ML estimates for materials that may not exist (not first-principles results).

[ML-r2SCAN] TaRh₃/zinc oxide (0001) interface: interface energy = 1.13 J/m2
[ML-HSE06] Ag₂FeLaNa₂O₅ (space group Cc), (010) face, from the bulk band edges: ionization potential (IP) = 4.93 eV